Estimated by a model fitted to DFT

| crystal | theory | remark | ideal work of separation [J/m2] |
|---|---|---|---|
| triclinic HfZrO4(001) [baddeleyite (001)] covered by scheelite-type CaZnF4(001) | ML-r2SCAN+rVV10 | - | 2.21 |
| tetragonal AgLaOS(102) covered by TiSi2(001) [Fddd] | ML-r2SCAN+rVV10 | this method failed a lab check: work of separation | 1.43 |
| bcc Mo(100) covered by rhombohedral Ti5Al2C3(0001) | ML-r2SCAN+rVV10 | - | 4.25 |
| M-LiTa3O8(110) covered by cubic VH2(110) | ML-r2SCAN+rVV10 | this method failed a lab check: work of separation | 1.03 |
| cubic TiC(100) covered by fcc Co(100) | ML-r2SCAN+rVV10 | - | 3.38 |
| Cmcm YGe(001) on R-3m B6As(01-12) | ML-r2SCAN+rVV10 | this method failed a lab check: work of separation | 2.32 |
| orthorhombic NaAlF4(010) covered by α-Ga(111) | ML-r2SCAN+rVV10 | this method failed a lab check: work of separation | 0.27 |
| I4/mmm In(101) on P63/mmc Nb4AlC3(0001) | ML-r2SCAN+rVV10 | - | 3.14 |